formula & symmetry & case & functional & remark & result \\
\hline
BrCl2Li3 & P63 & - & ML-r2SCAN+U+rVV10 & without LO-TO splitting & ω_max(Γ) 420 cm-1 \\
CoGeO4Pb & P63 & - & ML-HSE06 & - & estimated energy gap 3.94 eV \\
MnPV & Pnma & - & ML-PBEsol & - & resistivity ρ at 300 K 82 micro-ohm cm \\
Hf3TiSi2 & P63/mcm & - & ML-r²SCAN & - & Drude plasma frequency calculated with r2SCAN 2.81 eV \\
Se0.82Ta0.12Te0.06 glass & - & - & ML-r2SCAN with HSE06's shift & a learned potential made the glass; this method failed a lab check & estimated Tauc gap 1.29 eV \\
O in the Cu matrix (T = 750 K) & - & - & ML-r²SCAN & - & Gibbs free energy of grain boundary segregation -0.81 eV \\
SrZn2Ga2O7·H2O & Aea2 & - & ML-r²SCAN & - & hole effective mass m_p* 5.5 m_e \\
CsAgMgS2 & Cmme & - & ML-r2SCAN+rVV10 & - & average electron effective mass 0.46 m_e \\
Ag17Al18S36Te & Amm2 & - & ML-HSE06 & - & estimated energy gap 0.57 eV \\
SnTaS2 & P63/mmc & Ta and Sn on each other's sites, charge: 0 & ML-r²SCAN & - & defect formation energy E_form of a closely spaced antisite pair 6.12 eV \\
K2CdAl & Cmcm & - & ML-r²SCAN & without LO-TO splitting & ω_max(Γ) 298 cm-1 \\
CuSn3Zr5 & P63/mcm & (0001) facet & ML-r2SCAN+rVV10 & - & workfunction 3.50 eV \\